Properties predicted by machine learning (not first-principles results):

Calculations on single-layer zirconium diselenide/antimony(01-12) with ML-r2SCAN+rVV10 with HSE06 band edges (remark: this method failed a lab check) yield a Schottky barrier height for electrons of 0.23 eV. Calculations on single-layer WSi2N4/nickel disilicide (110) with ML-r2SCAN+rVV10 with HSE06 band edges (remark: this method failed a lab check) yield a Schottky barrier height for electrons of 1.58 eV.